Properties predicted by machine learning for possibly hypothetical materials (not simulated directly).

Calculations on NdLu₇O₁₂ (P1) with ML-r2SCAN (remark: without LO-TO splitting) yield a top zone-centre optical mode of 611 cm-1.